Machine-learning estimates, not calculations

Phosphorus substituting for selenium beside fluorine in place of one selenium atom in bulk 2H-WSe2 was studied in ML-predicted HSE06 (remark: shallow levels aren't counted), where its thermodynamic 0/-1 level above the valence band equals 1.25 eV.